A fitted model's guesses for possibly hypothetical materials (not calculations).

amorphous Hf72Y16Zr12 oxide
functional: ML-r2SCAN with HSE06's shift
remark: a learned potential made the glass; this method failed a lab check
estimated Tauc gap energy ET: 5.38 eV